{"compound": "Rb2NiMoS4", "space_group": "#70", "method": "ML-r2SCAN+rVV10", "CBM effective mass [m_0]": 3.0}
{"compound": "R-3m KPrO2(0001) on I4/mmm Ca4Sb2O(001)", "method": "ML-r2SCAN+rVV10 with HSE06 band edges", "remark": "4f levels left out", "valence band offset of KPrO2 with respect to Ca4Sb2O [eV]": 0.56}